NbNiIr$_{2}$ (space group P4/mmm) / ML-DFT (r2SCAN) / ratio of absorption cross-section to particle volume for a small sphere suspended in water at wavelengths of 400 to 700 nm 6.32 μm²/μm³
Al$_{6}$Mo$_{2}$Pd$_{9}$Pt$_{2}$ (space group F$\bar{4}$3m) / ML-DFT (r2SCAN) / ratio of absorption cross-section to particle volume for a small sphere suspended in water at wavelengths of 400 to 700 nm 16.0 μm²/μm³
Sr$_{3}$GaSe (space group Pm$\bar{3}$m) / ML-DFT (r2SCAN) / ratio of absorption cross-section to particle volume for a small sphere suspended in water at wavelengths of 400 to 700 nm 23.8 μm²/μm³
Nb$_{5}$Ga$_{4}$Sn (space group P4/mmm) / ML-DFT (r2SCAN) / ratio of absorption cross-section to particle volume for a small sphere suspended in water at wavelengths of 400 to 700 nm 13.5 μm²/μm³
SrPt$_{2}$Ge$_{2}$ (space group P4/nmm) / ML-DFT (r2SCAN) / ratio of absorption cross-section to particle volume for a small sphere suspended in water at wavelengths of 400 to 700 nm 29.7 μm²/μm³
Ti$_{2}$IrRh (space group F$\bar{4}$3m) / ML-DFT (r2SCAN) / ratio of absorption cross-section to particle volume for a small sphere suspended in water at wavelengths of 400 to 700 nm 10.1 μm²/μm³
MgPd$_{8}$Ta$_{4}$ (space group I4/mmm) / ML-DFT (r2SCAN) / ratio of absorption cross-section to particle volume for a small sphere suspended in water at wavelengths of 400 to 700 nm 14.0 μm²/μm³
Gd$_{3}$Al$_{7}$ (space group Cmmm) / ML-DFT (r2SCAN) / ratio of absorption cross-section to particle volume for a small sphere suspended in water at wavelengths of 400 to 700 nm 12.3 μm²/μm³
Pd$_{2}$Au$_{6}$Zn (space group P4$_{2}$/mnm) / ML-DFT (r2SCAN) / ratio of absorption cross-section to particle volume for a small sphere suspended in water at wavelengths of 400 to 700 nm 24.0 μm²/μm³
NbZn$_{5}$Pt$_{7}$Rh$_{5}$ (space group I4mm) / ML-DFT (r2SCAN) / ratio of absorption cross-section to particle volume for a small sphere suspended in water at wavelengths of 400 to 700 nm 11.4 μm²/μm³
Hf$_{2}$ZrNi$_{9}$ (space group P6$_{3}$/mmc) / ML-DFT (r2SCAN) / ratio of absorption cross-section to particle volume for a small sphere suspended in water at wavelengths of 400 to 700 nm 7.96 μm²/μm³
Ti$_{14}$Sn$_{2}$Te$_{17}$P$_{7}$ (space group R3m) / ML-r²SCAN+rVV10 / ratio of absorption cross-section to particle volume for a small sphere suspended in water at wavelengths of 400 to 700 nm 12.7 μm²/μm³
Ba$_{4}$Tl$_{3}$Bi$_{12}$ (space group Fmmm) / ML-r²SCAN+rVV10 / ratio of absorption cross-section to particle volume for a small sphere suspended in water at wavelengths of 400 to 700 nm 16.2 μm²/μm³
TiRu$_{8}$Ge$_{3}$Si$_{4}$ (space group Pm$\bar{3}$m) / ML-DFT (r2SCAN) / ratio of absorption cross-section to particle volume for a small sphere suspended in water at wavelengths of 400 to 700 nm 8.11 μm²/μm³
Y$_{2}$SnGe$_{2}$ (space group P4/mbm) / ML-DFT (r2SCAN) / ratio of absorption cross-section to particle volume for a small sphere suspended in water at wavelengths of 400 to 700 nm 13.6 μm²/μm³
Y$_{6}$Zr$_{10}$Zn$_{9}$Co$_{3}$ (space group I$\bar{4}$3m) / ML-DFT (r2SCAN) / ratio of absorption cross-section to particle volume for a small sphere suspended in water at wavelengths of 400 to 700 nm 15.0 μm²/μm³
Rh3Zn2Ga2 (space group C2/m) / ML-DFT (r2SCAN) / ratio of absorption cross-section to particle volume for a small sphere suspended in water at wavelengths of 400 to 700 nm 20.7 μm²/μm³
AgTaSnC (space group P63mc) / ML-DFT (r2SCAN) / ratio of absorption cross-section to particle volume for a small sphere suspended in water at wavelengths of 400 to 700 nm 16.2 μm²/μm³
SrIr$_{2}$SnSb (space group P4/nmm) / ML-DFT (r2SCAN) / ratio of absorption cross-section to particle volume for a small sphere suspended in water at wavelengths of 400 to 700 nm 23.6 μm²/μm³
Ir2Rh3 (space group I4/mmm) / ML-DFT (r2SCAN) / ratio of absorption cross-section to particle volume for a small sphere suspended in water at wavelengths of 400 to 700 nm 6.02 μm²/μm³
CuNi$_{2}$Pd$_{7}$Au$_{8}$ (space group I4mm) / ML-DFT (r2SCAN) / ratio of absorption cross-section to particle volume for a small sphere suspended in water at wavelengths of 400 to 700 nm 20.0 μm²/μm³
LaZn$_{2}$Al (space group P4/mmm) / ML-DFT (r2SCAN) / ratio of absorption cross-section to particle volume for a small sphere suspended in water at wavelengths of 400 to 700 nm 15.6 μm²/μm³
La2Ga3Ge (space group Fmmm) / ML-DFT (r2SCAN) / ratio of absorption cross-section to particle volume for a small sphere suspended in water at wavelengths of 400 to 700 nm 13.7 μm²/μm³
Sr$_{4}$AgSn (space group C2/c) / ML-DFT (r2SCAN) / ratio of absorption cross-section to particle volume for a small sphere suspended in water at wavelengths of 400 to 700 nm 37.5 μm²/μm³
La$_{2}$Ag$_{12}$Al$_{5}$ (space group R$\bar{3}$m) / ML-DFT (r2SCAN) / ratio of absorption cross-section to particle volume for a small sphere suspended in water at wavelengths of 400 to 700 nm 22.3 μm²/μm³
Ba$_{4}$Ca$_{2}$Ag$_{3}$Hg (space group Pnma) / ML-DFT (r2SCAN) / ratio of absorption cross-section to particle volume for a small sphere suspended in water at wavelengths of 400 to 700 nm 50.4 μm²/μm³
Sr$_{2}$Cu$_{3}$Au (space group Fmmm) / ML-DFT (r2SCAN) / ratio of absorption cross-section to particle volume for a small sphere suspended in water at wavelengths of 400 to 700 nm 24.4 μm²/μm³
Sc3Pd7P4 (space group C2/m) / ML-DFT (r2SCAN) / ratio of absorption cross-section to particle volume for a small sphere suspended in water at wavelengths of 400 to 700 nm 14.2 μm²/μm³
Ni3In4Sn (space group C2/m) / ML-DFT (r2SCAN) / ratio of absorption cross-section to particle volume for a small sphere suspended in water at wavelengths of 400 to 700 nm 14.7 μm²/μm³
TbLu$_{4}$Rh$_{3}$C$_{8}$ (space group Pnma) / ML-DFT (r2SCAN) / ratio of absorption cross-section to particle volume for a small sphere suspended in water at wavelengths of 400 to 700 nm 15.2 μm²/μm³
Zn$_{2}$Hg$_{6}$P$_{3}$RuI$_{4}$ (space group P4mm) / ML-DFT (r2SCAN) / ratio of absorption cross-section to particle volume for a small sphere suspended in water at wavelengths of 400 to 700 nm 7.15 μm²/μm³
Hf$_{3}$Mo$_{2}$Mn (space group C2/m) / ML-DFT (r2SCAN) / ratio of absorption cross-section to particle volume for a small sphere suspended in water at wavelengths of 400 to 700 nm 12.5 μm²/μm³